Compound, Method, Remark, Threshold voltage shift [V]
amorphous SiO2/HfO2 with an oxide layer of 50% Ge and 50% Zr, ML-r²SCAN, a learned potential made the glass; this method failed a lab check; the HfO2 is largely crystalline, -0.083
"a-SiO₂/(Po,Ra)Ox/a-HfO₂ (Po:Ra = 50:50 in the interlayer)", ML-r²SCAN, a learned potential made the glass; this method failed a lab check; the HfO2 is largely crystalline, -1.317